Crystal	Theory	Mass density (ρ) [g/cm3]
a-Ge17Si34S27Se22	an ML model of a learned potential	2.9
a-Ge27Se54S19	an ML model of a learned potential	3.5